Estimates for ideal, clean interfaces

ML-estimated r²SCAN+rVV10 predicts that LaZn$_5$ (0001) [P6/mmm] on a PdSb$_2$ (111) [Pa$\bar{3}$] substrate has a work of separation per unit area of 2.4 J/m².